Surrogate-model predictions

| formula | functional | remark | ideal work of separation [J m⁻²] |
|---|---|---|---|
| SiO₂(101) (P4₁2₁2)/aragonite-type LaBO₃(100) interface | estimated r2SCAN+rVV10 | - | 2.77 |
| orthorhombic Hf₃AlN(010)/tetragonal Y₂BiO₂(101) interface | estimated r2SCAN+rVV10 | - | 2.31 |
| trigonal Ta₂C(101̄0)/orthorhombic AlInN₂(100) [wurtzite (11-20)] interface | estimated r2SCAN+rVV10 | this method failed a lab check: work of separation | 3.92 |
| rhombohedral BaSiF₆(112̄0)/cubic Na₂S(111) interface | estimated r2SCAN+rVV10 | - | 0.38 |
| P63/mmc YSF(0001) on P-3m1 SrZn2P2(0001) | estimated r2SCAN+rVV10 | - | 0.82 |
| B2 PrMg(100)/C15 HfMo₂(111) interface | estimated r2SCAN+rVV10 | - | 3.34 |
| Zr(0001)/VSi₂(0001) interface | estimated r2SCAN+rVV10 | this method has passed no lab check, and failed one on pairs that react | 4.04 |
| tetragonal TiAl(101)/hexagonal CdS(112̄0) interface | estimated r2SCAN+rVV10 | this method failed a lab check: work of separation | 1.85 |
| rhombohedral Ni₃C(101̄4)/fcc Co(110) interface | estimated r2SCAN+rVV10 | - | 3.95 |
| hexagonal AlN(101̄0)/tetragonal Ba₄As₂O(101) interface | estimated r2SCAN+rVV10 | - | 1.44 |
| P63/mcm Zr5Al3C(10-11) on Fm-3m Ir(100) | estimated r2SCAN+rVV10 | - | 5.64 |
| Fm-3m MgSe(100) on P42/nmc HgI2(001) | estimated r2SCAN+rVV10 | - | 0.2 |
| cubic NiAl(110)/tetragonal Sr₄As₂O(001) interface | estimated r2SCAN+rVV10 | this method failed a lab check: work of separation | 0.97 |
| monoclinic Pt₆Si₅(001)/A15 Nb₃Au(111) interface | estimated r2SCAN+rVV10 | - | 4.76 |
| 1T'-MoTe₂(001)/bcc Na(100) interface | estimated r2SCAN+rVV10 | - | 0.76 |
| orthorhombic Ca₃AsN(100)/cubic RbCl(110) interface | estimated r2SCAN+rVV10 | - | 0.57 |
| Fm-3m Ni(100) on Fd-3m ScNi2(100) | estimated r2SCAN+rVV10 | - | 4.7 |
| Fm-3m Co(111) on Pa-3 RuTe2(100) | estimated r2SCAN+rVV10 | this method failed a lab check: work of separation | 1.76 |
| monoclinic TiO(001)/hexagonal Zr(0001) interface | estimated r2SCAN+rVV10 | - | 2.81 |
| orthorhombic ScGe(010)/orthorhombic Ba₃P₄(110) interface | estimated r2SCAN+rVV10 | this method failed a lab check: work of separation | 0.91 |
| Pnnm PtGe2(010) on F-43m YNiSb(110) | estimated r2SCAN+rVV10 | this method failed a lab check: work of separation | 1.92 |
| CrB-type TaB(010)/hexagonal LiPd(0001) interface | estimated r2SCAN+rVV10 | - | 4.34 |
| Fm-3m Co2MnSi(110) on F-43m ScPtSb(110) | estimated r2SCAN+rVV10 | this method failed a lab check: work of separation | 2.7 |
| bcc Cr(100)/monoclinic Ir₄Si₅(001) interface | estimated r2SCAN+rVV10 | - | 3.81 |